| Compound | Functional | Grain boundary segregation free energy [eV] |
|---|---|---|
| Si dissolved in Co (hcp) at 800 K | ML-r²SCAN | -0.2 |
| Mn in Ni at 700 K | ML-r²SCAN | -0.2 |
| Au with Nb in solid solution (550 K) | ML-r²SCAN | -0.2 |
| K in Ni at 550 K | ML-r²SCAN | -2.0 |
| S in Al at 750 K | ML-r²SCAN | -1.0 |
| Pd with Sn in solid solution (900 K) | ML-r²SCAN | -0.2 |
| Cl in Al at 550 K | ML-r²SCAN | -1.4 |
| Au with Cl in solid solution (500 K) | ML-r²SCAN | -0.5 |
| Al with Hg in solid solution (600 K) | ML-r²SCAN | -0.4 |
| Al with Ru in solid solution (800 K) | ML-r²SCAN | -0.5 |
| W in Ta at 700 K | ML-r²SCAN | -0.1 |
| Au with N in solid solution (800 K) | ML-r²SCAN | -0.3 |
| W with Bi in solid solution (700 K) | ML-r²SCAN | -2.3 |
| Al with Mn in solid solution (450 K) | ML-r²SCAN | -0.1 |
| Cu with Tl in solid solution (450 K) | ML-r²SCAN | -0.8 |
| Rh with S in solid solution (400 K) | ML-r²SCAN | -1.6 |
| Ni with In in solid solution (400 K) | ML-r²SCAN | -0.7 |
| Cu with Se in solid solution (500 K) | ML-r²SCAN | -0.8 |
| I dissolved in Co (hcp) at 800 K | ML-r²SCAN | -1.1 |
| Ti with Se in solid solution (750 K) | ML-r²SCAN | -0.6 |
| Au with K in solid solution (500 K) | ML-r²SCAN | -1.0 |
| Ta in Au at 550 K | ML-r²SCAN | -0.2 |
| P in Cu at 900 K | ML-r²SCAN | -0.8 |
| Tl in Ta at 400 K | ML-r²SCAN | -0.6 |
| Cu with Ga in solid solution (400 K) | ML-r²SCAN | -0.2 |
| Cu with Fe in solid solution (600 K) | ML-r²SCAN | -0.1 |
| Mn in Au at 900 K | ML-r²SCAN | -0.1 |
| Ir with In in solid solution (800 K) | ML-r²SCAN | -0.8 |
| Al with S in solid solution (550 K) | ML-r²SCAN | -1.1 |
| La in W at 650 K | ML-r²SCAN | -2.7 |
| Ti with Mn in solid solution (900 K) | ML-r²SCAN | -0.2 |
| Al with Mn in solid solution (600 K) | ML-r²SCAN | -0.1 |